According to ML-r²SCAN + SOC, C2HNa5N4 (space group P4/ncc) has a valence spin splitting of 0.0 meV. At the ML-r²SCAN + SOC level, lithium phosphide (Li3P11) (space group Pbcn) shows a valence spin splitting of 0.0 meV. According to ML-r²SCAN + SOC, C14H32Cl2O8P2 (space group P-1) has a valence spin splitting of 0.0 meV. According to ML-r²SCAN + SOC, lithium holmium tungsten oxide (LiHoW2O8) (space group P2/c) has a valence spin splitting of 0.0 meV. According to ML-r²SCAN + SOC, Sb2O5 (space group C2) has a valence spin splitting of 0.1 meV. According to ML-r²SCAN + SOC, K3Ta(O2)4 (space group I-42m) has a valence spin splitting of 0.0 meV. According to ML-r²SCAN + SOC, radium calcium fluoride (Ra2CaF6) (space group Immm) has a valence spin splitting of 0.0 meV. According to ML-r²SCAN + SOC, rubidium titanium selenide (Rb2TiSe4) (space group C2/m) has a valence spin splitting of 0.0 meV.